Estimated by a model fitted to DFT

Formula, Method, Remark, Result
DyCl3(021) with a RbCl(100) overlayer, surrogate r²SCAN+rVV10, -, interface separation energy 0.2 J/m²
YSi(001) with a TiC(100) overlayer, surrogate r²SCAN+rVV10, -, interface separation energy 2 J/m²
Ba2PbO4(110) with a Cu2CdSnTe4(101) overlayer, surrogate r²SCAN+rVV10, -, interface separation energy 1.2 J/m²
TaB(010) with a CoSi2(111) overlayer, surrogate r²SCAN+rVV10, -, interface separation energy 4.7 J/m²
P63/mmc NiSb(10-10) on P-6m2 WC(10-11), surrogate r²SCAN+rVV10, -, interface separation energy 2.5 J/m²
Im-3m Na(100) on Immm Na2PtO2(001), surrogate r²SCAN+rVV10, this method failed a lab check: work of separation, interface separation energy 0.6 J/m²
TiAl(101) on NaCl(001) (rock salt structure), surrogate r²SCAN+rVV10, this method failed a lab check: a work of adhesion's change between two substrates, work of interfacial separation per unit area 0.4 J/m²
Pd(001) on ReO3(110) (rhenium trioxide structure), surrogate r²SCAN+rVV10, "this method has passed no lab check, and failed one on pairs that react", work of interfacial separation per unit area 0.9 J/m²
hexagonal NbN(10-11) with an YSb(100) overlayer, surrogate r²SCAN+rVV10, -, interface separation energy 2 J/m²
Ca4P2O(001) with a BP(100) overlayer, surrogate r²SCAN+rVV10, -, interface separation energy 2.7 J/m²
Mg3Sb2(0001) with a Nb(110) overlayer, surrogate r²SCAN+rVV10, this method failed a lab check: work of separation, interface separation energy 2.2 J/m²
P63/mmc Pt2Si3(0001) on Fm-3m Co2FeAl(100), surrogate r²SCAN+rVV10, -, interface separation energy 4.1 J/m²